Machine-learning estimates, not calculations

When interstitial N and the Ni interstitial on neighbouring sites in diamond cubic Si (Fd-3m) is calculated with surrogate HSE06, the pair binding energy for a Fermi level at the valence band's top is 0.76 eV.

When a complex of Sb substituting for Al and substitutional Sr on the Al sublattice in theta-Al2O3 is calculated with ML-HSE06, the binding energy (positive if they attract) (between neutral defects) is 3.19 eV.